Estimates, from a fitted model

For each compound: ML-estimated elastic modulus [GPa]; ML-estimated highest phonon frequency [cm⁻¹]; ML-estimated enthalpy of formation from the elements [eV per atom]
Li₀.₁Kr₀.₉ is 6.1 184 -0.73
Hf1 Ti2 is 116 203 -0.03
Fe3 La2 Si1 is 93 340 -0.34
Ti₀.₉Hf₀.₁C₀.₁₄N₀.₇₇ (Fm3̄m) is 442 668 -1.69
Ce1 Sn2 is 86 167 -0.68
lanthanum(II) fluoride is 85 338 -3.91
La1 Mn12 is 159 318 -0.04
La₀.₄₄Ho₂.₅₆NbO₇ is 194 854 -3.65
Al5Pd4Pt is 168 347 -0.94
ordered Sn₀.₂₅Ge₀.₇₅Se is 40.4 215 -0.33
ErGe6Cu6 is 143 292 -0.20
TiTe2O6 is 76 879 -1.83
Hf3Ag4O8 is 125 676 -2.33
Al8 F5 is 106 450 -1.87
Au₂.₅Sr₂.₅Si₃ is 91 334 -0.62
Hf₀.₆₇Zr₀.₃₃B₂ is 535 820 -1.10
Sb6 Y1 is 55 173 -0.35
Hf0.31Ta0.69C0.94 is 500 654 -0.88
Cd1 Gd1 Si1 is 119 298 -0.59
H5 Hg1 N8 Zr6 is 189 1515 -1.15
RuSiNb2 is 306 360 -0.60
P₀.₀₄Si₀.₉₆C₁.₀₁₇B₀.₀₁₅ is 404 909 -0.33
Mo₀.₀₅W₀.₉₅O₃ is 189 1045 -2.17
H2 O2 Sr1 is 48.4 3942 -2.01
Ti0.94Al0.06 is 119 285 -0.07
SrZrSe3 is 71 248 -1.84
Ag5 Ir5 Sc2 is 162 252 -0.16
SrAgSi is 78 295 -0.36
O12 V2 Yb5 (P1) is 168 832 -3.41
Mg7 Si5 Y4 is 124 334 -0.53
Er₀.₅₆₇Sm₀.₁₀₀₁Yb₀.₆₆₇Lu₀.₆₆₇Si₂O₇ is 190 1064 -3.53
Fe2 La1 O6 Sc1 is 209 688 -2.83